Estimated by a model fitted to DFT

hexagonal Ta3AlC2(0001)/hexagonal Ti2AlC(0001) interface
functional: estimated r2SCAN+rVV10
work per unit area to separate the interface into two free surfaces: 5.59 J/m²

P4/mbm Nb3B2(100) on Fm-3m VN(100)
functional: estimated r2SCAN+rVV10
work per unit area to separate the interface into two free surfaces: 3.31 J/m²

Pm-3m CuAu3(111) on I41/amd YSi2(001)
functional: estimated r2SCAN+rVV10
work per unit area to separate the interface into two free surfaces: 2.29 J/m²

tetragonal MoSi2(101)/trigonal Ta2C(0001) interface
functional: estimated r2SCAN+rVV10
work per unit area to separate the interface into two free surfaces: 4.98 J/m²

interface between Be(0001) and PtSi(210) (MnP type)
functional: estimated r2SCAN+rVV10
remark: this method has passed no lab check, and failed one on pairs that react
reversible work per unit area to separate the interface into two free surfaces: 2.15 J/m²

orthorhombic W2C(010)/bcc Ta(111) interface
functional: estimated r2SCAN+rVV10
work per unit area to separate the interface into two free surfaces: 6.01 J/m²

orthorhombic Ti6Ge5(011)/cubic MgAu(111) interface
functional: estimated r2SCAN+rVV10
work per unit area to separate the interface into two free surfaces: 2.45 J/m²

fcc Pb(100)/trirutile MgSb2O6(001) interface
functional: estimated r2SCAN+rVV10
remark: this method failed a lab check: work of separation
work per unit area to separate the interface into two free surfaces: 1.55 J/m²